Estimated by a model fitted to DFT

With ML-r²SCAN+rVV10, we obtain for ScS(100) (Fm-3m) grown on Sr<sub>2</sub>Sn(100) (Pnma) (remark: this method failed a lab check: work of separation) an ideal work of separation (W<sub>sep</sub>) of 0.59 J/m².
Calculations on TiSi(210) (Pnma) grown on CdS(11-20) (P6<sub>3</sub>mc) with ML-r²SCAN+rVV10 (remark: this method failed a lab check: work of separation) yield an ideal work of separation (W<sub>sep</sub>) of 1.1 J/m².